Properties predicted by machine learning for possibly hypothetical materials

Formula & Symmetry & System & Theory & Remark & Result \\
\hline
K4AgAu & I422 & (100) surface & ML-PBEsol & - & E_vac − E_F 2.12 eV \\
Fm-3m copper(111)/P21/c barium orthotitanate (10-1) interface & - & - & ML-r2SCAN+rVV10 with HSE06 band edges & this method failed a lab check & n-SBH 2.30 eV \\